# Neural-network predictions for real and hypothetical materials

ML-r2SCAN+rVV10 gives a CuAu(101)/ZnF2(100) stack (remark: this method failed a lab check) a work of separation of 0.51 J/m². ML-r2SCAN+rVV10 gives an Au(001)/CaSnO3(001) stack (remark: this method failed a lab check) a work of separation of 1.02 J/m². ML-r2SCAN+rVV10 predicts that a Ta(110)/TiSi(001) stack (remark: this method failed a lab check) has a work of separation of 4.01 J/m². ML-r2SCAN+rVV10 gives a W(110)/graphite-structured C(0001) stack (remark: this method failed a lab check) a work of separation of 0.83 J/m².